These calculated values have been blurred a little, so none is exact.

With approximate HSE, the segregation energy (from the interior of Si) for Zn substituting for Ge or Si at the Ge/Si(001) heterointerface (1.69×10¹⁴ cm⁻²) is -0.94 eV.
Based on approximate HSE, the binding energy (positive if they attract) (Fermi level at the conduction band's bottom) for the complex formed by a calcium-for-zirconium substitution and a scandium-for-zirconium substitution in baddeleyite (ZrO2) is estimated at -0.5 eV.
For the energy relative to the main interface site (in place of As, in the seventh atomic layer of GaAs) of P incorporated on the As sublattice at the Al0.5Ga0.5As-on-GaAs(001) interface (1.56×10¹⁴ cm⁻²), approximate r²SCAN yields about 0.01 eV.
For the complex formed by a carbon-for-oxygen substitution and an yttrium-for-hafnium substitution in monoclinic HfO2 (P21/c), the lowest energy found relative to the nearest pair (charge -3, 4.92 Å apart) at the approximate r²SCAN level of theory is about -0.6 eV.
In the approximate r2SCAN+rVV10 with HSE06 band edges description of a bilayer with Mo0.5W0.5Te2 on top of WSe2, the electron barrier from the lower sheet into the upper is about 0.3 eV.
Q: What is the approximate r2SCAN (Ansatz, on a learned potential's structure, mesh ang: 24) segregation energy per defect for W Σ3(111) GB + C (interstitial, site 1)? A: about -2.55 eV.
Within approximate r2SCAN+rVV10 with HSE06 band edges, the hole barrier from the lower sheet into the upper for MoSTe on ZrS2 (remark: unreliable, as it has next to no gap; this method failed a lab check: barrier for holes) comes to about -1.92 eV.
For an oxygen divacancy in zircon-type HfSiO4, the approximate HSE transition level above valence band (0/-2) is about 6.40 eV.
The approximate HSE prediction for the metastable transition level below conduction band (-1/-2) of the complex formed by a carbon-for-oxygen substitution and a calcium-for-gallium substitution in monoclinic Ga2O3 is about 0.67 eV.
Approximate r2SCAN+rVV10 with HSE06 band edges puts the hole barrier from the lower sheet into the upper for a bilayer with HfSSe on top of InSe (remark: this method failed a lab check: barrier for holes) at -0.11 eV.
If approximate dielectric-dependent hybrid+SOC is used for the interface of K0.5Ag0.5Ta0.5Nb0.5O3 with KNbO3 on a (001) KNbO3 substrate (remark: this method failed a lab check: barrier for electrons), the resulting electron barrier from the first layer into the second is about -0.52 eV.
The upper bound on the migration barrier (in all three dimensions) for diffusion of interstitial molybdenum in hexagonal La2O3 (6+ charge state), according to approximate r²SCAN, is 2.8 eV.
Evaluating the electron barrier from the first layer into the second for the interface of GaP0.9375Sb0.0625 with AlAs0.125P0.875 on a (001) GaAs0.1875P0.8125 substrate with approximate HSE06+SOC gives -0.44 eV.
Within approximate r2SCAN (VASP, relaxed, force limit: 0.01), the segregation energy from the bulk for Se for Si in the film (site 5, with 6 Ti and 2 Si as neighbours) at a contact of amorphous Ti0.50Si0.50 on Si, wide sample 4 comes to -2.04 eV.
This section concerns Mg on Al's site next to Y on Al's site in alpha-Al2O3 (R-3c), whose binding energy (positive if they attract) (Mg_Al(0) + Y_Al(+1) → Mg_Al–Y_Al(+1)) in approximate r²SCAN is about 0.58 eV.
